Approximate values: calculated results with some random noise added.

The approximate DFT-r2SCAN result for the binding energy between a solute atom and a vacancy (positive if favourable) of migration of the Si_Nb–V_Nb pair in bcc niobium is 0.46 eV.
The approximate r2SCAN with HSE06 band edges functional places the p-type barrier height for the RhGa/BAs(001) interface (remark: this method failed its lab check) at -0.07 eV.
Approximate DFT-HSE06 E_b (neutral pair from neutral constituents, positive if bound) for B on Si's site next to C on Si's site in 4H-SiC (P63mc): 0.9 eV.
For Ga_Si at the a-Co0.50Si0.50/Si contact (plane 4, site 1, 4 Si neighbours, sample 2), approximate r2SCAN (Ansatz, unrelaxed) gives the electron injection barrier shift as about 0.4 eV.
For reference, the approximate DFT-HSE06 E_CBM - E(2-/4-) for Ba on Hf's site next to C on O's site in monoclinic HfO2 (P21/c) (remark: Ba_Hf–C_O(-2) has rearranged away from the named sites; the host may rearrange around Ba_Hf–C_O(-2)) is 1.23 eV.
If approximate DFT-HSE06 is used for interstitial O next to interstitial O in HfO2 (Pca21), the resulting E(2+/0) - E_VBM is about 1.0 eV.
Method: approximate r2SCAN+rVV10 with HSE06 band edges; property: valence-band edge of BiOF above that of Si3N4; structure: BiOF(001) [P4/nmm] grown on Si3N4(10-10) [P63/m]; value: -1.21 eV.
Going by approximate DFT-r2SCAN, the work of separation with slabs frozen at the interface geometry for Al2O3 with a crystalline HfTiC2 overlayer, with 7 interfacial O atoms per nm² (remark: a learned potential made the glass) should be 2.04 J/m^2.
Property: work of interfacial separation; system: MgSe(100) [Fm-3m]/SnTe(100) [Fm-3m]; approximate r2SCAN+rVV10 value: 0.07 J/m^2.
The entry for the junction between In0.625Al0.0625Ga0.3125P and InGaAs (In fraction 0.1875) on a (001) GaAs substrate records the approximate HSE06 with spin–orbit coupling valence-band edge of In0.625Al0.0625Ga0.3125P above that of In0.1875Ga0.8125As as -0.67 eV.
For interstitial Fe diffusion in monoclinic hafnium oxide (3+ charge state, unpaired electrons: 3) (remark: If the spin changes on the way, to 5 unpaired electrons, the barrier in r2SCAN could be as low as 3.09 eV; If the spin changes on the way, to 5 unpaired electrons, the barrier in HSE06 could be as low as 2.86 eV), the ΔE_m for 3D migration at the approximate DFT-HSE06 level of theory is 3.4 eV.
In approximate DFT-r2SCAN, the impurity energy with respect to the principal interfacial site for Ge-site substitution in the fourth atomic plane of germanium associated with In_Ge at the GaAs/Ge(110) heterointerface (1.46 × 10¹⁴ atoms per square centimeter) is 0.2 eV.
Modelling the Ti_Hf–O_i pair in ferroelectric orthorhombic hafnium oxide with approximate PBE0, one finds that the E(3-/4-) - E_VBM is about 5.57 eV.
The value we adopt for the approximate DFT-r2SCAN three-dimensional diffusion barrier (upper limit) of migration of the Si_Co–V_Co pair in hcp cobalt is 0.8 eV.
The approximate r2SCAN+rVV10 with HSE06 band edges functional places the valence-band edge of Bi2Te3 above that of BiOCl for BiOCl on Bi2Te3 (remark: this method failed a lab check: barrier for holes) at about 2.5 eV.
